{"formula": "CsCuFe2Se3S", "sg": "Imm2", "xc": "ML-r²SCAN", "electron effective mass [m_e]": 5.6}
{"formula": "YbFeTeS6", "sg": "P-31c", "xc": "ML-r2SCAN+U", "estimated band gap [eV]": 0.03}
{"formula": "LaCoGe2", "sg": "Cmcm", "case": "(010) face", "xc": "ML-r²SCAN", "work function [eV]": 4.56}
{"formula": "melt-quenched amorphous Si0.59Y0.26Ta0.15Ox", "xc": "an ML model of a learned potential", "density [g/cm³]": 3.84}
{"formula": "amorphous Ge51Te49", "xc": "ML-r2SCAN+D3", "remark": "a learned potential made the glass", "estimated gap without tail states [eV]": 1.01}
{"formula": "AgAsSe", "sg": "Pnma", "xc": "ML-r2SCAN+rVV10", "plasma frequency [eV]": 0.70}
{"formula": "CaMg2N2", "sg": "P-3m1", "case": "Ru on Mg's site", "xc": "ML-HSE06", "remark": "further charges may be stable", "transition level above valence band (0/-1) [eV]": 2.57}
{"formula": "MgGa2 on Si(111)", "xc": "ML-r2SCAN with HSE06 band edges", "remark": "this method failed a lab check", "electron barrier [eV]": 0.53}
{"formula": "Ag12Te15P2N4O9", "sg": "P-1", "xc": "ML-r2SCAN+rVV10", "electron effective mass [m_e]": 0.77}
{"formula": "SnAuSe2F10", "sg": "P6522", "xc": "ML-r2SCAN+rVV10", "hole mass [m_e]": 13.4}
{"formula": "bcc Cr", "case": "dilute Sn solute", "xc": "ML-r²SCAN", "heat of solution from its element [eV]": 1.06}
{"formula": "LiAlZn2In2Ga2S10", "sg": "P-1", "xc": "ML-r2SCAN+rVV10", "estimated band gap [eV]": 2.44}